Surrogate-model predictions

Fd-3m LiGa(110) on Pm-3m VIr3(110); ML-predicted r²SCAN+rVV10; ideal work of separation 3.82 J m-2
tetragonal ZnGa₂Te₄(001) deposited on chalcopyrite CuAlTe₂(001); ML-predicted r²SCAN+rVV10; ideal work of separation 0.82 J m-2
CuZn(110) on Sr-ended SrHfO3(010) (orthorhombic perovskite structure); ML-predicted r²SCAN+rVV10 (remark: this method failed a lab check: a work of adhesion's change between two substrates); ideal work of separation 1.05 J m-2
cubic NdSe(100) deposited on cubic FeRh(100); ML-predicted r²SCAN+rVV10; ideal work of separation 2.39 J m-2
tetragonal MoSi₂(101) deposited on AuCu3-type TmIn₃(111); ML-predicted r²SCAN+rVV10; ideal work of separation 2.22 J m-2
MoSi2-type TaNi₂(001) deposited on orthorhombic Cu₃Sn(001); ML-predicted r²SCAN+rVV10; ideal work of separation 3.22 J m-2
hcp Os(0001) deposited on hexagonal SrAs(10-10); ML-predicted r²SCAN+rVV10 (remark: this method failed a lab check: work of separation); ideal work of separation 2.41 J m-2
Im-3m Ta(100) on P6/mmm ZrB2(11-20); ML-predicted r²SCAN+rVV10; ideal work of separation 4.48 J m-2
hexagonal MoN(10-11) deposited on cubic Xe(111); ML-predicted r²SCAN+rVV10 (remark: this method failed a lab check: work of separation); ideal work of separation 0.43 J m-2
bcc Cr(111) deposited on triclinic HfZrO₄(001) [baddeleyite (001)]; ML-predicted r²SCAN+rVV10 (remark: this method failed a lab check: work of separation); ideal work of separation 2.17 J m-2
CuAu(101) on Ga2O3(11−20) (corundum structure); ML-predicted r²SCAN+rVV10 (remark: this method failed a lab check: a work of adhesion's change between two substrates); ideal work of separation 1.34 J m-2
cubic AuZn(110) deposited on trigonal MgBe₂N₂(10-11); ML-predicted r²SCAN+rVV10 (remark: this method failed a lab check: work of separation); ideal work of separation 0.89 J m-2
baddeleyite-type HfO₂(001) covered by Cu(111); ML-predicted r²SCAN+rVV10 (remark: this method failed a lab check: a work of adhesion's change between two substrates); ideal work of separation 1.07 J m-2
cubic ScSe(100) deposited on kesterite Cu₂ZnSnS₄(100); ML-predicted r²SCAN+rVV10 (remark: this method failed a lab check: work of separation); ideal work of separation 1.28 J m-2
Pnma SnS(100) on F-43m GaN(110); ML-predicted r²SCAN+rVV10; ideal work of separation 0.95 J m-2
hexagonal Ti(10-11) deposited on tetragonal CdSiAs₂(110); ML-predicted r²SCAN+rVV10 (remark: this method failed a lab check: work of separation); ideal work of separation 2.89 J m-2
hexagonal MoC(10-10) deposited on rhombohedral RbYS₂(0001); ML-predicted r²SCAN+rVV10 (remark: this method failed a lab check: work of separation); ideal work of separation 0.44 J m-2
P21/m Pt6Si5(001) on 4H SiC(0001)B; ML-predicted r²SCAN+rVV10 (remark: this method failed a lab check: work of separation); ideal work of separation 3.31 J m-2
cubic Sr₃SnO(100) deposited on SiO₂(110) [I-42d]; ML-predicted r²SCAN+rVV10 (remark: this method failed a lab check: work of separation); ideal work of separation 2.34 J m-2
orthorhombic RuAs₂(101) deposited on pyrite-type RuTe₂(100); ML-predicted r²SCAN+rVV10; ideal work of separation 1.96 J m-2
Fd-3m LaPt2(100) on Pm-3m HoHg(100); ML-predicted r²SCAN+rVV10; ideal work of separation 3.16 J m-2
D03 Fe₃Si(111) deposited on hexagonal Ni₃N(0001); ML-predicted r²SCAN+rVV10; ideal work of separation 4.64 J m-2
C15 YNi₂(111) deposited on B2 HoRh(110); ML-predicted r²SCAN+rVV10; ideal work of separation 2.73 J m-2
Mo₂C(101) covered by Zn(0001); ML-predicted r²SCAN+rVV10 (remark: this method has passed no lab check, and failed one on pairs that react); ideal work of separation 2.67 J m-2